Estimates, from a fitted model

# ML-estimated mean atomic volume [Å³/atom]; ML-estimated enthalpy of formation [eV/atom]; ML-estimated shear modulus μ [GPa]
BaLaMgNbO6 is 13.13 -3.36 83
CrFe3H9C3O3 is 9.20 -0.53 24.5
DyGeRu4 is 16.07 -0.29 67
Lu2Al6Si4Pt (R-3m) is 19.05 -0.56 52
K5LiCd2C8O9 is 14.95 -1.19 18.7
Mn3C4 is 8.77 0.13 111
In3W is 21.5 0.14 51
RbCa2H3As2O8F2 is 13.05 -2.19 25.4
PrBe3P3 is 15.75 -0.81 62
CaCu2C2 is 14.44 0.07 39.0
LiFeS2 (Pbca) is 19.30 -0.91 16.1
Al6H6SINO3 (Pna21) is 14.74 -1.38 22.1
NaCaAl2F9 is 12.16 -3.87 36.3
YSn is 27.0 -0.87 41.8
Y2ErAs2Pt4Au4 is 18.55 -0.82 39.2
Mg2CsTlO2 (Pnma) is 20.6 -1.73 24.9